Estimates from a network trained on simulations for known or invented materials (not simulated directly):

We ran ML-r2SCAN+rVV10 on C₁₅H₁₃AgN₈O₃ in P1̄, #2 and found that its estimated minimum direct energy gap is 2.47 eV.
When Sr2BiPdO6 in C2/m is calculated with ML-r²SCAN, the estimated minimum direct energy gap is 0.62 eV.
We ran ML-r2SCAN+U on Ca5Mn2O8 in Immm and found that its estimated minimum direct energy gap is 1.65 eV.
We ran ML-r2SCAN+U+rVV10 on calcium iron tungsten fluoride (Ca₄Fe₂W₂F₂₁) in P1, #1 and found that its estimated minimum direct energy gap is 1.71 eV.
When Zr4O3F9 in P1 is calculated with ML-r²SCAN, the estimated minimum direct energy gap is 1.10 eV.
We ran ML-r²SCAN on cesium silver niobium sulfide (Cs₂AgNbS₄) in Pmn2₁, #31 and found that its estimated minimum direct energy gap is 2.46 eV.
We ran ML-HSE06 on calcium rhenium hafnium oxide (Ca₁₂ReHf₇O₃₂) in P1, #1 and found that its estimated minimum direct energy gap is 2.12 eV.
When Ba₂GeSb₂ in P2₁/c, #14 is calculated with ML-r2SCAN+rVV10, the estimated minimum direct energy gap is 0.73 eV.
When neodymium tantalum oxide (Nd₃TaO₇) in Cmcm, #63 is calculated with ML-HSE06 (remark: 4f levels left out), the estimated minimum direct energy gap is 5.18 eV.
We ran ML-r²SCAN on SbSi₁₅F₆₄ in P4̄3m, #215 and found that its estimated minimum direct energy gap is 1.17 eV.
We ran ML-r2SCANh on zirconium copper antimonide (Zr₃Cu₃Sb₄) in I4̄3d, #220 and found that its estimated minimum direct energy gap is 0.89 eV.
When Sr₆H₁₀O₃ in P3₂, #145 is calculated with ML-r2SCAN+rVV10, the estimated minimum direct energy gap is 3.80 eV.
We ran ML-HSE06 on Rb2LiRuBr6 in C2/m and found that its estimated minimum direct energy gap is 1.94 eV.
We ran ML-HSE06 on Mn₃B₇Se₁₃Br in F4̄3c, #219 and found that its estimated minimum direct energy gap is 2.72 eV.
When ErAgP2Se6 in P-31c is calculated with ML-r2SCAN+rVV10 (remark: 4f levels left out), the estimated minimum direct energy gap is 2.01 eV.
We ran ML-HSE06 on lithium vanadium oxide (Li₃V₂O₆) in Cmmm, #65 and found that its estimated minimum direct energy gap is 2.53 eV.